A fitted model's guesses (not first-principles results).

| Formula | Symmetry | Case | Functional | Remark | Result |
|---|---|---|---|---|---|
| LiAuSiO4 | Pnma, no. 62 | - | ML-DFT (r2SCAN) | without LO-TO splitting | highest zone-center phonon 1017 cm-1 |
| CuSb2F12 | P-1, no. 2 | diffusion of interstitial copper, ion charge: 2, path: the easiest | ML-r2SCAN+rVV10 on a learned potential's paths | - | migration barrier 1.06 eV |